Within ML-r2SCAN+rVV10 with HSE06 band edges, the Fm-3m Ar (111)/I-42d CuGaS₂ (101) interface is found to have a valence offset (film less substrate) of -5.30 eV. R-3c Al2O3(01-12) on Fd-3m Si(100) was studied in ML-r2SCAN+rVV10 with HSE06 band edges, where its valence offset (film less substrate) equals -4.67 eV. the I4/mmm Ba₄Sb₂O (001)/C2/m Al₂O₃ (100) interface was studied in ML-r2SCAN+rVV10 with HSE06 band edges, where its valence offset (film less substrate) equals 4.14 eV. Within ML-r2SCAN+rVV10 with HSE06 band edges, the Pm-3m LaAlO₃ (110)/I4₁/amd HfSiO₄ (100) interface is found to have a valence offset (film less substrate) of 0.83 eV. Fm-3m NaI(100) on P63mc CdSe(10-10), fit 2 was studied in ML-r2SCAN+rVV10 with HSE06 band edges, where its valence offset (film less substrate) equals -0.68 eV. the C2/c Nb₂O₅ (001)/P6₃/mmc CaIn₂P₂ (0001) interface was studied in ML-r2SCAN+rVV10 with HSE06 band edges, where its valence offset (film less substrate) equals -3.63 eV. Within ML-r2SCAN+rVV10 with HSE06 band edges, R-3m CuGaO2(01-12) on I-42d CuBSe2(101) is found to have a valence offset (film less substrate) of -1.01 eV. Within ML-r2SCAN+rVV10 with HSE06 band edges, the Fdd2 Sr₃P₄ (100)/P-3m1 CaMg₂Bi₂ (0001) interface is found to have a valence offset (film less substrate) of -1.21 eV.